Machine-learning estimates, not calculations

* orthorhombic ZrSi (001) deposited on cubic AuZn (110): ML-estimated r2SCAN+rVV10 work per unit area to separate the interface into two free surfaces 2.57 J/m²
* Mn5Si3-type Ti5Si3 (10-10) deposited on C11b TaNi2 (001): ML-estimated r2SCAN+rVV10 work per unit area to separate the interface into two free surfaces 4.62 J/m²